Estimates from a network trained on simulations (not first-principles results).

Formula  Space group  Method  Onset of direct absorption at 10 per μm [eV]
Zn2MgRhO6  P21/c  ML-r2SCAN shifted to the HSE06 gap  1.41
C<sub>15</sub>H<sub>14</sub>Br<sub>2</sub>O  P-1  ML-r2SCAN+rVV10 shifted to the HSE06 gap  4.21
Br4 La1 O4 Pr3  Amm2  ML-r2SCAN+rVV10 shifted to the HSE06 gap  6.18
C2 Cs2 Cu1 O6  C2/m  ML-r2SCAN shifted to the HSE06 gap  3.79
Co7 Ir7 Mn1 Nb1 O24  Pmn2<sub>1</sub>  ML-r2SCAN+U shifted to the HSE06 gap  1.88
Cd1 Cs1 F4 Rb1  I4mm  ML-r2SCAN shifted to the HSE06 gap  7.61
Co2 F6 Fr1  Imma  ML-r2SCAN+U shifted to the HSE06 gap  2.57
Ir1 La1 O6 Sr2  C2/m  ML-r2SCAN shifted to the HSE06 gap  1.81
Ag1 Br4 K1 Na2  Cmcm  ML-r2SCAN+rVV10 shifted to the HSE06 gap  5.11
LaSb3O9  C2  ML-r2SCAN shifted to the HSE06 gap  4.91
Mg2TeS  I222  ML-r2SCAN shifted to the HSE06 gap  4.43
Cd1 Rb1 Sb1  P6<sub>3</sub>/mmc  ML-r2SCAN+rVV10 shifted to the HSE06 gap  1.70